Rough figures, taken from calculations and perturbed at random.

We consider a Σ5(310) cobalt grain boundary with boron occupying interstitial position 1, for which the approximate DFT (r2SCAN) segregation energy per defect is about -2.04 eV.
The approximate DFT (r2SCAN) result for the pairing energy (> 0 is attractive) for V_Mg⁻² + V_Mg⁻² -> (V_Mg-V_Mg)⁻⁴ of the V_Mg–V_Mg pair in MgO (remark: v_Mg–v_Mg(-4) may not be converged) is -1.99 eV.
For interstitial Al diffusion in zircon-type ZrSiO₄ (I4₁/amd, No. 141, triply positive), the migration barrier Em in the [0 0 1] direction expected from approximate hybrid DFT (HSE06) is 0.65 eV.
Here the migration energy (Em) for three-dimensional transport for migration of the Ge_Si–V_Si pair in Si (net charge 0) is given by approximate hybrid DFT (HSE06) as 0.51 eV.
Approximate hybrid DFT (HSE06) | Mn on Ga's site next to Si on Ga's site in wurtzite GaN (P63mc) | E(+1/0) - E_VBM | 1.1 eV
Going by approximate DFT (r2SCAN), the migration energy (Em) for three-dimensional transport for migration of the In_Ca–V_Ca pair in fluorite-type CaF₂ (Fm3̄m, No. 225, singly negative) should be 2.70 eV.
